Machine-learning estimates, not calculations

With surrogate r2SCAN+rVV10, we obtain for wurtzite CuI(11-20) with a MgCO3(10-14) overlayer an ideal work of separation (W_sep) of 0.2 J/m².

With surrogate r2SCAN+rVV10, we obtain for HoS(100) with a CuAu3(110) overlayer an ideal work of separation (W_sep) of 2.06 J/m².

With surrogate r2SCAN+rVV10, we obtain for YbPd(111) with a Ru7B3(0001) overlayer an ideal work of separation (W_sep) of 3.34 J/m².

Calculations on Zn2SnO4(100) [spinel (110)] with a NbGa3(112) overlayer with surrogate r2SCAN+rVV10 (remark: this method failed a lab check: work of separation) yield an ideal work of separation (W_sep) of 1.61 J/m².

Calculations on AlAs(110) with a Ga2Se3(010) overlayer with surrogate r2SCAN+rVV10 yield an ideal work of separation (W_sep) of 1.34 J/m².

Calculations on LaCd(100) with a ZrTe(11-20) overlayer with surrogate r2SCAN+rVV10 yield an ideal work of separation (W_sep) of 1.69 J/m².

With surrogate r2SCAN+rVV10, we obtain for Bi2Te3(0001) with a WSi2(001) overlayer (remark: this method failed a lab check: work of separation) an ideal work of separation (W_sep) of 0.66 J/m².

With surrogate r2SCAN+rVV10, we obtain for cubic TaN(100) with a CoPt(101) overlayer an ideal work of separation (W_sep) of 3.54 J/m².

With surrogate r2SCAN+rVV10, we obtain for NaF(100) with a ZnSb2O6(100) overlayer an ideal work of separation (W_sep) of 0.28 J/m².

With surrogate r2SCAN+rVV10, we obtain for P4/mmm MnPt(110) on R-3m RbTmO2(10-14) (remark: this method failed a lab check: work of separation) an ideal work of separation (W_sep) of 1.17 J/m².

Calculations on Ni3P(110) with a bcc W(111) overlayer with surrogate r2SCAN+rVV10 yield an ideal work of separation (W_sep) of 4.34 J/m².

Calculations on Ti5Se4(100) with a Nb3Ge(111) overlayer with surrogate r2SCAN+rVV10 yield an ideal work of separation (W_sep) of 1.61 J/m².

With surrogate r2SCAN+rVV10, we obtain for Fm-3m Ir2P(111) on P63/mmc Ti(0001) an ideal work of separation (W_sep) of 5.29 J/m².

With surrogate r2SCAN+rVV10, we obtain for Gd2BiO2(101) with a CuSe2(010) overlayer an ideal work of separation (W_sep) of 1.26 J/m².

With surrogate r2SCAN+rVV10, we obtain for AgMg(110)/Sb2O3(100) (valentinite structure) (remark: this method failed a lab check: a work of adhesion's change between two substrates) a separation work of 0.3 J/m².

Calculations on MoN(11-20) with a NbIr(101) overlayer with surrogate r2SCAN+rVV10 yield an ideal work of separation (W_sep) of 4.19 J/m².

Calculations on Pnma LaBO3(101) on Pm-3m K3AuO(100) with surrogate r2SCAN+rVV10 yield an ideal work of separation (W_sep) of 0.64 J/m².

Calculations on Tl(0001)/LaScO3(001) (orthorhombic perovskite structure) with surrogate r2SCAN+rVV10 (remark: this method failed a lab check: a work of adhesion's change between two substrates) yield a separation work of 0.59 J/m².

Calculations on Ca2Nb2O7(110) with a NiSi2(110) overlayer with surrogate r2SCAN+rVV10 (remark: this method failed a lab check: work of separation) yield an ideal work of separation (W_sep) of 0.82 J/m².

Calculations on DyH2(110) with a CoPt(001) overlayer with surrogate r2SCAN+rVV10 yield an ideal work of separation (W_sep) of 2.75 J/m².

With surrogate r2SCAN+rVV10, we obtain for Pm-3n V3Sn(100) on Pm-3m YbHg(110) an ideal work of separation (W_sep) of 2.23 J/m².

With surrogate r2SCAN+rVV10, we obtain for C2/m Pt3Si(11-1) on I4/mmm K2MgH4(001) (remark: this method failed a lab check: work of separation) an ideal work of separation (W_sep) of 0.99 J/m².

Calculations on RuSi(110) with a Co2FeAl(110) overlayer with surrogate r2SCAN+rVV10 (remark: this method failed a lab check: work of separation) yield an ideal work of separation (W_sep) of 4.18 J/m².

With surrogate r2SCAN+rVV10, we obtain for PbSe(111) with a VTc(110) overlayer (remark: this method failed a lab check: work of separation) an ideal work of separation (W_sep) of 1.16 J/m².

With surrogate r2SCAN+rVV10, we obtain for AgInSe2(110) with a PdHg(111) overlayer (remark: this method failed a lab check: work of separation) an ideal work of separation (W_sep) of 1.13 J/m².

With surrogate r2SCAN+rVV10, we obtain for Pm-3m MgAg(111) on P63mc CdS(10-10) (remark: this method failed a lab check: work of separation) an ideal work of separation (W_sep) of 1.22 J/m².

Calculations on VFeSb(110) with a GaAs(110) overlayer with surrogate r2SCAN+rVV10 yield an ideal work of separation (W_sep) of 2.49 J/m².

With surrogate r2SCAN+rVV10, we obtain for Sc2O2S(0001) with a Fe(110) overlayer (remark: this method failed a lab check: work of separation) an ideal work of separation (W_sep) of 1.46 J/m².

With surrogate r2SCAN+rVV10, we obtain for R-3m LiPb(10-11) on R-3 CrI3(0001) (remark: this method failed a lab check: work of separation) an ideal work of separation (W_sep) of 0.69 J/m².

With surrogate r2SCAN+rVV10, we obtain for P-3m1 TiSe2(0001) on Fm-3m TaC(100) an ideal work of separation (W_sep) of 1.11 J/m².

With surrogate r2SCAN+rVV10, we obtain for Be(0001)/Ta-terminated Ta2N(10−11) (ε-Fe2N structure) (remark: this method has passed no lab check, and failed one on pairs that react) a separation work of 3.95 J/m².

With surrogate r2SCAN+rVV10, we obtain for ScAl3(100) with a ZrRh3(110) overlayer an ideal work of separation (W_sep) of 5.21 J/m².